Surrogate-model predictions for possibly hypothetical materials (not simulated directly):

We ran ML-r²SCAN on monoclinic Mo2NbTaC3 (C2/m) and found that its relative change in magnetic moment per unit volumetric strain, (dM/M)/(dV/V) is 5.49.

When rhombohedral Cd2As2Se6 (R-3) is calculated with ML-r2SCAN+rVV10 and r2SCAN, the effective LO phonon energy ħω_LO is 17.8 meV.

We ran ML-r²SCAN on Sr2Rh2Cu3 (C2/m) and found that its C33 is 119 GPa.

We ran ML-r2SCAN+rVV10 on SrSnS2 (P4/mmm) and found that its E is 82 GPa.